ML-r²SCAN+rVV10 gives amorphous Sn26.7In4.5Ga3.5O65.3 (remark: a learned potential made the glass) a gravimetric density of 6.5 g cm⁻³. ML-r²SCAN+rVV10 gives NiZn2Ga4Se9 (P3m1) a heat of formation of -0.6 eV atom⁻¹. ML-r2SCAN predicts that BaPbO3(111) surface (P-1) has an IP of 5.5 eV. ML-r2SCAN predicts that Sr3Mg4In4 (Immm) has a predicted energy band gap of 0.0 eV. ML-HSE06 with spin–orbit coupling gives the Ge1−xSnx (x = 0.09375)/Zn0.5Mg0.5S0.1875Se0.8125 heterojunction grown on Ge(110) (remark: this method failed a lab check) a conduction band offset ΔEc (positive if lower in Ge0.90625Sn0.09375) of 0.4 eV. ML-r2SCAN predicts that a neutral O vacancy in La6TaO8 (Fm-3m) (O-rich) has a defect formation enthalpy ΔHf of 6.5 eV. an ML model of a dielectric-dependent hybrid with spin–orbit coupling predicts that the Ba0.5Pb0.5Zr0.5Sn0.5O3/BaSnO3 heterojunction grown on NdScO3(001) (remark: this method failed a lab check) has a valence band offset ΔEv (positive if lower in BaSnO3) of 0.9 eV. ML-r²SCAN, quasi-harmonic to first order predicts that Li2AgGa (F-43m) has an average linear CTE at 300 K (r2SCAN) of 26 ×10⁻⁶ K⁻¹. ML-r²SCAN+U gives Ca2CoPoO6 (P21/c) a predicted energy band gap of 0.9 eV. ML-r2SCAN gives amorphous cobalt-nickel-zirconium-aluminum (40 at.% Co, 29 at.% Ni, 28 at.% Zr and 3 at.% Al) (remark: a learned potential made the glass; the modulus is about 15% above a fully relaxed glass's) a Young's modulus (Y) of 117 GPa. ML-r2SCAN gives Er3Fe3Ni36B19 (I-4m2) a plasma frequency of 2.1 eV. ML-HSE06 predicts that K4Rb2Te3O12(001) surface (Pnma) (from the bulk band edges) has an IP of 6.2 eV. ML-r²SCAN with hybrid band edges predicts that amorphous Nb0.7Dy0.3O2.2 on GaN (remark: a learned potential made the glass; this method failed a lab check; 4f levels left out) has a conduction band discontinuity (Nb0.7Dy0.3O2.2 relative to GaN) of 1.0 eV. ML-r2SCAN gives amorphous Al30.1Mg12.3O57.5 (remark: a learned potential made the glass) a form. energy of -3.0 eV atom⁻¹. ML-r²SCAN+U and HSE06 predicts that BaSrPoSeO6 (Pnma) has a static dielectric constant of 20. ML-r²SCAN+U and HSE06 predicts that Sr6YMn(AlO3)6 (P-1) has an electronic contribution to the dielectric constant of 3.1. ML-r²SCAN+rVV10 gives bilayer Sb4Te3Se3 (remark: this method failed a lab check) an interlayer separation energy of 0.31 J m-2. ML-r²SCAN with HSE06's shift gives amorphous arsenic-selenium-sulfur (41 at.% As, 42 at.% Se and 17 at.% S) (remark: a learned potential made the glass; this method failed a lab check) a predicted Tauc optical gap of 1.6 eV. ML-r²SCAN+rVV10 predicts that amorphous P9Se79Te12 (remark: a learned potential made the glass) has a gravimetric density of 4.3 g cm⁻³. ML-r²SCAN with HSE06 band edges gives the oxygen self-interstitial in CdTiO3 (Pbca) (remark: further charges may be stable) a (+/0) level relative to the valence band maximum of 1.1 eV. ML-r²SCAN+rVV10 predicts that Ag2ZnGeS4 (Pc) has a static dielectric constant of 9. ML-r²SCAN+rVV10 gives CsLaZnTe3 (Cmcm) (at 300 K) an isotope-pure lattice thermal conductivity (LTC) of 0.8 W/(m·K). ML-HSE06 gives Ba3MnPu2O9 (P321) a predicted energy band gap of 2.4 eV. ML-r2SCAN predicts that the (001) surface of Sr5Pt2In (P-1) has a work function φ of 2.8 eV.